Estimated by a model fitted to DFT

formula  theory  remark  work per unit area to separate the interface into two free surfaces [J/m^2]
Ni2In3(10-10)/Zr(10-10) interface  surrogate r2SCAN+rVV10  -  3.34
V3Sn(100)/ZnSiAs2(100) interface  surrogate r2SCAN+rVV10  this method failed a lab check: work of separation  2.38